Machine-learning estimates (not first-principles results)

rhombohedral CaSrCuGe (#160) | ML-r2SCAN+rVV10 | minimum plasma energy ħω_p: 2.3 eV
Sr3PtHf3 (C2/m) | ML-DFT (r2SCAN) | minimum plasma energy ħω_p: 1.2 eV
monoclinic Np21Ag3IrAu3Br43 (#12) | ML-r2SCAN+rVV10 | minimum plasma energy ħω_p: 0.1 eV
monoclinic Zr3Rh7Ge4 (#12) | ML-DFT (r2SCAN) | minimum plasma energy ħω_p: 2.1 eV
monoclinic HfNb4MoPd2 (#9) | ML-DFT (r2SCAN) | minimum plasma energy ħω_p: 3.3 eV
tetragonal SrCa2GaO (#123) | ML-DFT (r2SCAN) | minimum plasma energy ħω_p: 2.1 eV
hexagonal YRhPb (#189) | ML-DFT (r2SCAN) | minimum plasma energy ħω_p: 2.6 eV
tetragonal Mg4RuPd (#123) | ML-DFT (r2SCAN) | minimum plasma energy ħω_p: 4.0 eV
orthorhombic Bi6LiTe2 (#29) | ML-r2SCAN+rVV10 | minimum plasma energy ħω_p: 1.7 eV
CRh5B2 (Immm) | ML-DFT (r2SCAN) | minimum plasma energy ħω_p: 3.9 eV
tetragonal O3RhAl4 (#139) | ML-DFT (r2SCAN) | minimum plasma energy ħω_p: 2.1 eV
monoclinic La3Ti3CoC3 (#12) | ML-DFT (r2SCAN) | minimum plasma energy ħω_p: 1.6 eV